largely disordered LuTi on amorphous ZrO2 was studied in ML-r²SCAN (remark: a learned potential made the glass), where its unrelaxed interfacial separation energy per unit area equals 5.2 J/m^2.
Within ML-r²SCAN, Pr5Ge3C (P63/mcm) (remark: 4f levels left out) is found to have a predicted E_gap of 0.0 eV.
Within ML-r²SCAN, amorphous Cr37Ca29P22B12 oxide (remark: a learned potential made the glass) is found to have an ε_s of 10.
The (21-34) surface of Ba3RuO6 (R-3) was studied in ML-r²SCAN, where its work function equals 3.5 eV.
A (201) slab of monoclinic monogermane (C2/c) was studied in ML-r2SCAN+rVV10, where its γ_surf equals 0.1 J/m^2.
amorphous AlSiScOx (Al:Si:Sc = 60:28:12) was studied in ML-HSE (remark: a learned potential made the glass), where its predicted electronic band gap taking tail states into account equals 5.6 eV.
Within ML-r2SCAN+rVV10 with HSE06 band edges, interstitial O (Oᵢ) in monoclinic C₄H₈Br₂O₂Zn (P2₁/c) (remark: further charges may be stable) is found to have a charge-state transition level (−/0) referenced to the VBM of 3.3 eV.
Within ML-r2SCAN+rVV10, a neutral vacancy on the Sn sublattice (V_Sn) in trigonal SnScAg₂Y₂ (P3m1) (in the tin-rich limit) is found to have a formation energy of 3.3 eV.
A (201) slab of orthorhombic Ac₂Se₃ (Pnma) (from the bulk band edges) was studied in ML-r2SCAN+rVV10, where its ionization potential equals 5.1 eV.
Within an ML model of the study of adsorption in HSE06 (starting from r2SCAN's structures), a (110) slab of cubic ZnCo₃B (Pm3̄m) is found to have a C adsorption energy (HSE06) of 1.6 eV.
Within ML-HSE, triclinic C₉H₁₈N₂O₃S (P1̄) is found to have an electronic dielectric constant of 2.5.
Pt at infinite dilution in tetragonal zinc metal (I4/mmm) was studied in ML-r²SCAN, where its solution enthalpy referenced to the pure solute element equals -1.0 eV.
Within ML-r2SCAN, without spin-orbit coupling, over all directions, triclinic W₂NbScGd₂Ca₂O₁₅ (P1̄) is found to have an average electron effective mass of 3 m₀.
triclinic P₈H₈As₂O₃ (P1̄) was studied in ML-HSE, where its predicted E_gap equals 3.2 eV.
Within ML-r²SCAN, amorphous SiSrOx (Si:Sr = 69:31) (remark: a learned potential made the glass) is found to have a predicted electronic band gap taking tail states into account of 4.3 eV.
A (210) slab of orthorhombic CdZnCa (Pnma) was studied in ML-RPBE, where its RPBE adsorption energy of H equals -0.2 eV.